Machine-learning estimates, not calculations

- body-centered cubic potassium (100)/GdFeO3-type SRO (100) junction: ML-r2SCAN+rVV10 work of separation 1.43 J m-2
- tetragonal niobium phosphide (001)/trigonal tellurium (10-10) junction: ML-r2SCAN+rVV10 (remark: this method failed a lab check: work of separation) work of separation 3.07 J m-2
- H-phase Ti2AlN (0001)/polar orthorhombic zirconia (100) junction: ML-r2SCAN+rVV10 (remark: this method failed a lab check: work of separation) work of separation 3.2 J m-2
- P21212 Pd7Se4(110) on P63/mmc CrSb(10-10): ML-r2SCAN+rVV10 work of separation 1.95 J m-2
- Pm-3m NbIr3(110) on P-62m TaN(10-11): ML-r2SCAN+rVV10 work of separation 4.19 J m-2
- hexagonal magnesium (10-10)/cubic PdCu3 (111) junction: ML-r2SCAN+rVV10 work of separation 2.55 J m-2
- pyrite-type palladium diantimonide (100)/orthorhombic calcium chloride (100) junction: ML-r2SCAN+rVV10 (remark: this method failed a lab check: work of separation) work of separation 0.31 J m-2
- CuAu-I-type platinum manganese (001)/cubic zinc gallate (100) junction: ML-r2SCAN+rVV10 (remark: this method failed a lab check: work of separation) work of separation 2.93 J m-2
- NaCl-type protactinium nitride (100)/hexagonal Ti3Se4 (10-10) junction: ML-r2SCAN+rVV10 work of separation 1.9 J m-2
- hexagonal SrP (10-10)/orthorhombic RbO (001) junction: ML-r2SCAN+rVV10 work of separation 0.24 J m-2
- cubic lutetium monosulfide (100)/tetragonal iron platinum (101) junction: ML-r2SCAN+rVV10 work of separation 2.51 J m-2
- trigonal titanium diselenide (0001)/orthorhombic indium phosphate (112) junction: ML-r2SCAN+rVV10 (remark: this method failed a lab check: work of separation) work of separation 0.24 J m-2
- β-Co (100)/titanium dioxide (100) [P4_2/mnm] junction: ML-r2SCAN+rVV10 (remark: this method failed a lab check: work of separation) work of separation 1.3 J m-2
- I-42m Cu2HgSiTe4(001) on P4/nmm SnO(001): ML-r2SCAN+rVV10 work of separation 0.41 J m-2
- cubic LaPd3 (100)/tetragonal niobium tetratelluride (100) junction: ML-r2SCAN+rVV10 work of separation 2 J m-2
- cubic HfRu (111)/orthorhombic Pd3Te2 (021) junction: ML-r2SCAN+rVV10 work of separation 3.6 J m-2
- hexagonal cobalt (0001)/cubic scandium monosulfide (100) junction: ML-r2SCAN+rVV10 work of separation 2.02 J m-2
- trigonal neodymium oxyselenide (0001)/tetragonal zinc germanium phosphide (110) junction: ML-r2SCAN+rVV10 work of separation 0.79 J m-2
- MgB-terminated aluminium diboride-structured magnesium diboride (10−14) covered by lanthanum (111): ML-r2SCAN+rVV10 (remark: this method has passed no lab check, and failed one on pairs that react) work of separation 2.68 J m-2
- C40-structured tantalum disilicide (10−11) covered by lanthanum (111): ML-r2SCAN+rVV10 (remark: this method has passed no lab check, and failed one on pairs that react) work of separation 2.84 J m-2
- Pnnm Pd2B(101) on P6/mmm SrPd5(10-10): ML-r2SCAN+rVV10 work of separation 3.62 J m-2
- Cmcm CaAg(010) on Pm-3m LaMg(100): ML-r2SCAN+rVV10 work of separation 1.09 J m-2
- Pnma BeAl2O4(010) on F-43m LuNiSb(110): ML-r2SCAN+rVV10 work of separation 1.1 J m-2
- Al(111) on Zr-ended Zr2SnC(0001) (211 MAX structure): ML-r2SCAN+rVV10 (remark: this method has passed no lab check, and failed one on pairs that react) work of separation 3.58 J m-2
- tetragonal Mn2Au (001)/rhombohedral NaInS2 (10-11) junction: ML-r2SCAN+rVV10 (remark: this method failed a lab check: work of separation) work of separation 1.37 J m-2
- orthorhombic Ir3Si4 (100)/hexagonal cadmium (10-10) junction: ML-r2SCAN+rVV10 work of separation 1.98 J m-2
- orthorhombic scandium monosilicide (010)/hexagonal titanium diboride (10-12) junction: ML-r2SCAN+rVV10 work of separation 2.61 J m-2
- cubic iridium (111)/hexagonal tungsten carbide (10-11) junction: ML-r2SCAN+rVV10 work of separation 5.14 J m-2
- bct indium (001)/chalcopyrite CuBS2 (101) junction: ML-r2SCAN+rVV10 (remark: this method failed a lab check: work of separation) work of separation 1.09 J m-2
- cubic Pd3Sn (111)/trigonal platinum diselenide (0001) junction: ML-r2SCAN+rVV10 work of separation 1.14 J m-2
- Pnma Ir2Si(001) on Pna21 ZnSiN2(100): ML-r2SCAN+rVV10 (remark: this method failed a lab check: work of separation) work of separation 2.29 J m-2
- cubic yttrium oxide (110)/post-perovskite CaPtO3 (110) junction: ML-r2SCAN+rVV10 work of separation 2.09 J m-2